Estimated by a model fitted to DFT

formula, space group, system, method, remark, result
diamond cubic Si, Fd-3m, interstitial Cl next to interstitial Mn, estimated HSE06, shallow levels aren't counted, (+/2+) charge transition level above the VBM 0.51 eV
β-gallium oxide, C2/m, Re_Ga–Ca_Ga complex, ML-predicted HSE06, shallow levels aren't counted, (+/2+) charge transition level above the VBM 1.83 eV
4H-silicon carbide, P63mc, complex of a vanadium-for-Si substitution and a Li-for-Si substitution, ML-HSE06, shallow levels aren't counted, (2-/-) charge transition level above the VBM 1.42 eV
quartz (silica), P3221, S_O–P_Si complex, ML-HSE06, shallow levels aren't counted, (-/+) charge transition level above the VBM 5.55 eV